# Approximate values from a learned model for known or invented materials

Within ML-r2SCAN, Cu2O4Sm (#88) is found to have a zero-point vibrational energy (ZPVE) of 63.2 meV atom⁻¹.
Within ML-r2SCAN, HfSiS (P4/nmm) is found to have an Im ε_inter at ħω = 2 eV of 11.1.